Rough figures, taken from calculations and perturbed at random

monoclinic HfO2 (P21/c), Nb on Hf's site next to interstitial N by approximate HSE06 hybrid DFT (remark: Nb_Hf–N_i can rearrange into a lower defect; N_i can rearrange into a lower defect) -> binding energy Eb ((Nb_Hf-N_i)³⁺ from Nb_Hf⁺ + N_i²⁺, isolated defects minus complex) -0.65 eV
gallium(III) nitride, Sb_i migration, 1- charge state by approximate HSE06 hybrid DFT (remark: In r2SCAN a form with the displaced host atom further from the guest, or the host further rearranged, lies up to 0.3 eV below the lowest compact form) -> energy barrier for migration within the (0 0 1) plane 2.48 eV
3C-silicon carbide (F-43m, No. 216), complex of a missing Si atom and a missing Si atom by approximate HSE06 hybrid DFT (remark: v_Si–v_Si(0) can rearrange into a lower defect; v_Si–v_Si(-2) can rearrange into a lower defect) -> (0/2-) transition level above the valence band 1.59 eV